ML GeSe in contact with graphite
functional: ML-r2SCAN+rVV10 with HSE06 band edges
remark: this method failed a lab check
n-type barrier height: 1.40 eV

Y2Ca6O9 (#162), point defect Ca(Y)
functional: ML-DFT-HSE06
remark: further charges may be stable
(0/-) thermodynamic transition level above the valence band edge: 0.60 eV